Estimates, from a fitted model

compound | ML-estimated elastic stiffness constant C12 [gigapascals]
P$_{0.13}$Ge$_{0.87}$ | 39
KCsCl$_2$ | 7.9
hexagonal ZrB$_{1.5}$C$_{0.5}$ [#191] | 100
Be0.9Al0.1 | 17
CaN | 30
Nb$_{0.72}$Mo$_{0.28}$ | 140
InSb$_{0.94}$Bi$_{0.06}$ | 36
SmB2Cu2C [I4/mmm] | 110